CaGa2As2O7 (space group R32) by ML-DFT (r2SCAN) -> highest Γ-point LO phonon wavenumber 928 cm-1